A fitted model's guesses for known or invented materials:

Task: estimate the ML-r²SCAN+rVV10 with HSE06 band edges result for Pd(111)/Nb2O5(111).
Answer: electron barrier 0.99 eV